Estimated by a model fitted to DFT

HfZrO4 in Pc, Mn_Hf-Na_i complex, an ordered alloy / ML-predicted HSE06 (remark: shallow levels aren't counted) / +3/+2 level, VBM-referenced 0.46 eV
bulk 2H-WSe2, As occupying one Se site in the first coordination shell of a single Ti atom replacing W / ML-estimated HSE06 / binding energy for As_Se(0) + Ti_W(-1) → As_Se–Ti_W(-1) 0.16 eV
wurtzite ZnO in P63mc, La on Zn's site next to a vacancy of O / ML-predicted HSE06 / neutral-state association energy 0.29 eV
wurtzite GaN, vacancy-mediated As_Ga (V_Ga partner), q = -1 / ML-estimated HSE06 / migration energy 3.08 eV
InGaZnO4 in P2/m, complex of the Li-on-Zn substitution and Sc occupying one Zn site at nearest-neighbour separation, an ordered alloy / ML-predicted HSE06 / binding energy of the pair in charge state 0 0.49 eV
monoclinic ZrO2, La_Zr-Si_O complex / ML-estimated HSE06 (remark: shallow levels aren't counted) / E_C − ε(+5/+3) 2.71 eV
C in Fd-3m, nearest-neighbour pair of an interstitial Be atom and the P-on-C substitution / estimated HSE06 / neutral binding energy 0.84 eV
β-Si3N4, vacancy of N next to interstitial Be / ML-predicted HSE06 (remark: shallow levels aren't counted) / position of the +1/-1 level above the VBM 3.86 eV